# Properties predicted by machine learning for real and hypothetical materials (not calculations)

With ML-r²SCAN, we obtain for the Ni₂In/SiGe (110) interface a specific interface energy γi of -0.34 J/m^2.